Estimates, from a fitted model

ML-estimated volume per atom [Å³]
Ta3Ca2Sr4N9, 16.3
NaNdSb2H2CO7, 13.5
HoNaSe2, 25
BaLi2Sn4 (space group C2/c), 27
K2CsSi3P4BrO14, 15.6
LiLa(MoO4)2, 13.6
Na2SiPb, 28
Tb0.9Gd0.1, 32